Approximate values: calculated results with some random noise added.

Based on approximate DFT (r2SCAN), the free energy of segregation to grain boundaries for Ti in Pt at 500 K is estimated at about 0.07 eV.
Our approximate hybrid DFT (HSE06) estimate of the transition level below conduction band (+2/0) for the (Hf_{La} + H_{i}) complex in hexagonal La2O3 (P-3m1, #164) is 2.42 eV.
Modelling the (N_{C} + v_{Si}) complex in 4H-SiC (P63mc, #186) (remark: N_C–v_Si can rearrange into a lower defect) with approximate hybrid DFT (HSE06), one finds that the transition level above valence band (0/-1) is about 0.90 eV.
Q: What is the approximate DFT (r2SCAN) migration barrier (within the (0 0 1) plane) for vacancy-assisted diffusion of substitutional Al on Si sites in 4H-SiC (doubly negative, unpaired electrons: 3) (remark: The lowest form has the vacancy as far from the guest as the definition allows, so they may repel, and be kept together only by the definition; If the spin changes on the way, to 1 unpaired electrons, the barrier in r2SCAN could be as low as 3.64 eV)? A: 3.7 eV.
We consider Si on Al's site next to Si on Al's site in zinc-blende AlAs (F-43m), for which the approximate DFT (r2SCAN) binding energy (positive if they attract) (Si_Al(+1) + Si_Al(+1) → Si_Al–Si_Al(+2)) is -0.45 eV.
The approximate hybrid DFT (HSE06) prediction for the binding energy (positive if they attract) (between neutral defects) of In on Hf's site next to Mg on Hf's site in monoclinic HfO2 (P21/c) (remark: the host may rearrange around In_Hf–Mg_Hf(0)) is 0.56 eV.
The approximate DFT (r2SCAN) result for the activation energy of diffusion of vacancy-assisted diffusion of substitutional vanadium on Al sites in fcc Al is 2.2 eV.
The approximate r2SCAN+rVV10 with HSE06 band edges value of the valence offset (film less substrate) for a GeSb2Te4 (0001)/SrV2O6 (100) heterostructure is 3.58 eV.
For reference, the approximate r2SCAN+rVV10 with HSE06 band edges electron barrier from the lower sheet into the upper for In2Se3-oct on Cu2WS4 is about -1.1 eV.
For reference, the approximate hybrid DFT (HSE06) energy relative to the main interface site (in place of Ge, in the second atomic layer of Ge) for substitutional Mg on Ge or Si sites at the Si0.5Ge0.5/Ge(001) interface (sheet concentration of 1.55×10¹⁴ atoms/cm²) (remark: the alloy is an ordered stand-in) is about 0.00 eV.
This section concerns Cr interstitial migration in corundum Al2O3 (triply positive, unpaired electrons: 3) (remark: 1 of the search's elastic bands or relaxations gave no result, which could hide a lower path), whose migration barrier (along [0 0 1]) in approximate hybrid DFT (HSE06) is 3.15 eV.
